Estimated by a model fitted to DFT

At the ML-r2SCAN+rVV10 level, orthorhombic MgSiN$_2$(100) with an antifluorite Ir$_2$P(110) overlayer (remark: this method failed a lab check: work of separation) shows a work of separation of 2.13 J/m².

At the ML-r2SCAN+rVV10 level, hexagonal MoN(11$\bar{2}$0) with a hexagonal BaAg$_5$(11$\bar{2}$1) overlayer shows a work of separation of 2.13 J/m².

According to ML-r2SCAN+rVV10, fcc Cu(100) with a cubic TmAu(111) overlayer has a work of separation of 2.7 J/m².

According to ML-r2SCAN+rVV10, cubic ZnSe(110) with an orthorhombic CaZrO$_3$(010) overlayer has a work of separation of 0.86 J/m².

At the ML-r2SCAN+rVV10 level, cubic YPd$_3$(111) with an orthorhombic Cu$_2$SnTe$_3$(121) overlayer shows a work of separation of 2 J/m².

According to ML-r2SCAN+rVV10, cubic LiCl(100) with an orthorhombic Nb$_2$B$_3$(010) overlayer (remark: this method failed a lab check: work of separation) has a work of separation of 0.46 J/m².

According to ML-r2SCAN+rVV10, monoclinic La$_2$Si$_2$O$_7$(011) with a cubic TmMg(100) overlayer (remark: this method failed a lab check: work of separation) has a work of separation of 1.65 J/m².

At the ML-r2SCAN+rVV10 level, rhombohedral Cs$_2$O(0001) with an orthorhombic Cu$_3$Sn(001) overlayer (remark: this method failed a lab check: work of separation) shows a work of separation of 0.46 J/m².

According to ML-r2SCAN+rVV10, Fd-3m SrPd2(111) on Fm-3m YH2(111) has a work of separation of 1.48 J/m².

At the ML-r2SCAN+rVV10 level, orthorhombic Sc$_2$Se$_3$(001) with an orthorhombic LaGaO$_3$(001) overlayer shows a work of separation of 1.36 J/m².

At the ML-r2SCAN+rVV10 level, rhombohedral NiTiO$_3$(10$\bar{1}$1) with a tetragonal NbAs(001) overlayer (remark: this method failed a lab check: work of separation) shows a work of separation of 2.45 J/m².

According to ML-r2SCAN+rVV10, Fm-3m Au(100) on Fm-3m Ag(100) has a work of separation of 2.75 J/m².

At the ML-r2SCAN+rVV10 level, P-6m2 MoP(10-10) on Pnnm PtGe2(101) shows a work of separation of 2.08 J/m².

At the ML-r2SCAN+rVV10 level, tetragonal SrWO$_4$(001) with a fcc Cu(110) overlayer (remark: this method failed a lab check: work of separation) shows a work of separation of 0.71 J/m².

At the ML-r2SCAN+rVV10 level, rhombohedral KNdTe2 (10-11)/tetragonal K2PtCl4 (201) shows a work of separation of 0.28 J/m².

According to ML-r2SCAN+rVV10, hexagonal Zn(0001) with a L10 NbIr(100) overlayer has a work of separation of 3.51 J/m².

According to ML-r2SCAN+rVV10, P63/mmc Cd(10-11) on R-3m KSmS2(10-14) (remark: this method failed a lab check: work of separation) has a work of separation of 0.65 J/m².

According to ML-r2SCAN+rVV10, rock-salt LiH(100) with a cubic GaAs(100) overlayer has a work of separation of 0.57 J/m².

According to ML-r2SCAN+rVV10, Li(110)/Si-ended CoSi(111) (remark: this method has passed no lab check, and failed one on pairs that react) has a work of separation of 2.6 J/m².

At the ML-r2SCAN+rVV10 level, Pnma PtSi(100) on P42/mnm TaO2(110) shows a work of separation of 1.71 J/m².

According to ML-r2SCAN+rVV10, cubic InSb(110) with a cubic TbHg(110) overlayer (remark: this method failed a lab check: work of separation) has a work of separation of 1.46 J/m².

According to ML-r2SCAN+rVV10, cubic SrZrO$_3$(100) with an orthorhombic Y$_3$Ge$_5$(001) overlayer (remark: this method failed a lab check: work of separation) has a work of separation of 1.18 J/m².

According to ML-r2SCAN+rVV10, rock-salt KF(100) with a hexagonal TiB$_2$(0001) overlayer (remark: this method failed a lab check: work of separation) has a work of separation of 0.49 J/m².

According to ML-r2SCAN+rVV10, Fd-3m ScNi2(110) on I4/mcm Mo5Si3(110) has a work of separation of 4.52 J/m².

According to ML-r2SCAN+rVV10, hexagonal Si$_3$N$_4$(10$\bar{1}$0) with a bcc V(111) overlayer (remark: this method failed a lab check: work of separation) has a work of separation of 3.58 J/m².

At the ML-r2SCAN+rVV10 level, orthorhombic BaPd(010) with a hexagonal V$_2$AlC(0001) overlayer shows a work of separation of 1.82 J/m².

At the ML-r2SCAN+rVV10 level, Fddd TiSi2(111) on P4/mmm TiAl(101) shows a work of separation of 2.95 J/m².

At the ML-r2SCAN+rVV10 level, kesterite Cu$_2$ZnSnS$_4$(100) with a monoclinic BiO$_2$(100) overlayer shows a work of separation of 0.31 J/m².

At the ML-r2SCAN+rVV10 level, hexagonal SrAgP(10$\bar{1}$2) with a rhombohedral SrSn$_2$As$_2$(0001) overlayer (remark: this method failed a lab check: work of separation) shows a work of separation of 0.73 J/m².

At the ML-r2SCAN+rVV10 level, La(111) on WB(110) (α-MoB structure) (remark: this method has passed no lab check, and failed one on pairs that react) shows a work of separation of 3.12 J/m².

According to ML-r2SCAN+rVV10, hexagonal VP(10$\bar{1}$0) with a rhombohedral Sb(0001) overlayer has a work of separation of 0.67 J/m².

At the ML-r2SCAN+rVV10 level, cubic BaZrO$_3$(110) with a Heusler Co$_2$MnGe(110) overlayer (remark: this method failed a lab check: work of separation) shows a work of separation of 1.74 J/m².